These calculated values have been blurred a little, so none is exact.

Approximate HSE06 puts the binding energy of the complex for (Mg_{Hf}-Li_{i})^{-} formed from Mg_{Hf}^{2-} + Li_{i}^{+} (positive if bound) for a Mg-for-Hf substitution complexed with Li in an interstitial position in monoclinic hafnium dioxide at about 1.52 eV.
The value we adopt for the approximate r2SCAN binding energy of the complex for (P_{Si}-Sn_{Si})^{+} formed from P_{Si}^{+} + Sn_{Si}^{0} (positive if bound) of P on Si's site next to Sn on Si's site in alpha-quartz SiO2 (P3221) is 0.59 eV.
Q: What is the approximate PBE0 binding energy of the complex for (Al_{Si}-La_{Zr})^{2+} formed from Al_{Si}^{+} + La_{Zr}^{+} (positive if bound) for an Al-for-Si substitution complexed with a La-for-Zr substitution in zircon-type ZrSiO4 (remark: Al_Si–La_Zr(+2) can rearrange into a lower defect; the host may rearrange around Al_Si–La_Zr(+2))? A: about 0.9 eV.
The table lists the approximate HSE06 binding energy of the complex for (C_{O}-In_{Ga})^{0} formed from C_{O}^{0} + In_{Ga}^{0} (positive if bound) for a C-for-O substitution complexed with an In-for-Ga substitution in beta-gallia as -0.56 eV.
The predicted binding energy of the complex for Fermi energy at mid-gap (positive if bound) for an Al-for-Zn substitution complexed with a N-for-Te substitution in zinc telluride, using approximate HSE06, is about 0.81 eV.
Using approximate r2SCAN, we find that the binding energy of the complex for (F_{O}-Y_{Zr})^{0} formed from F_{O}^{+} + Y_{Zr}^{-} (positive if bound) for F on O's site next to Y on Zr's site in ZrSiO4 (I41/amd) is about 0.47 eV.
System: a N-for-O substitution complexed with a Sr-for-Hf substitution in o-hafnium dioxide (Pca2_1) (remark: the host may rearrange around N_O–Sr_Hf(+5); N_O–Sr_Hf(+5) may not be converged; the host may rearrange around N_O(+5); N_O(+5) may not be converged); functional: approximate HSE06; binding energy of the complex for (N_{O}-Sr_{Hf})^{5+} formed from N_{O}^{5+} + Sr_{Hf}^{0} (positive if bound): 2.0 eV.
For a system consisting of a C-for-O substitution complexed with a N-for-O substitution in α-aluminium oxide (remark: the host may rearrange around C_O–N_O(+3)), the approximate r2SCAN binding energy of the complex for (C_{O}-N_{O})^{3+} formed from C_{O}^{3+} + N_{O}^{0} (positive if bound) is 3.50 eV.
In approximate PBE0, the binding energy of the complex for (Ti_{Al}-H_{i})^{2-} formed from Ti_{Al}^{-} + H_{i}^{-} (positive if bound) associated with Ti on Al's site next to interstitial H in α-Al2O3 (R-3c) is about 0.7 eV.
With the approximate HSE06 functional, the binding energy of the complex for (Ca_{Ga}-Sn_{Ga})^{+} formed from Ca_{Ga}^{0} + Sn_{Ga}^{+} (positive if bound) for a Ca-for-Ga substitution complexed with a Sn-for-Ga substitution in gallium(III) nitride works out to about 0.3 eV.
The approximate HSE06 functional places the binding energy of the complex for Fermi energy at the conduction band edge (positive if bound) for a Sc-for-Al substitution complexed with a native N interstitial in aluminium nitride at 1.1 eV.
For the binding energy of the complex for (P_{Si}-Si_{Hf})^{0} formed from P_{Si}^{+} + Si_{Hf}^{-} (positive if bound) for a P-for-Si substitution complexed with Si on the Hf site in hafnium orthosilicate (I4_1/amd), the approximate PBE0 value is about 0.6 eV.
Approximate PBE0 puts the binding energy of the complex for (Li_{Mg}-N_{O})^{-} formed from Li_{Mg}^{-} + N_{O}^{0} (positive if bound) for Li on Mg's site next to N on O's site in MgO (Fm-3m) at about 0.34 eV.
For a Li-for-Be substitution complexed with a vacant Be site in wurtzite beryllia (remark: Li_Be–v_Be can rearrange into a lower defect), the binding energy of the complex for (Li_{Be}-Va_{Be})^{3-} formed from Li_{Be}^{-} + Va_{Be}^{2-} (positive if bound) at the approximate PBE0 level of theory is -1.18 eV.
Approximate HSE06 | Li on Mg's site next to Na on Mg's site in MgO (Fm-3m) | binding energy of the complex for Fermi energy at the valence band edge (positive if bound) | about 0.4 eV
With approximate PBE0, the binding energy of the complex for (C_{B}-H_{i})^{2+} formed from C_{B}^{+} + H_{i}^{+} (positive if bound) for a C-for-B substitution complexed with H in an interstitial position in h-boron nitride (P6_3/mmc) is about -0.69 eV.
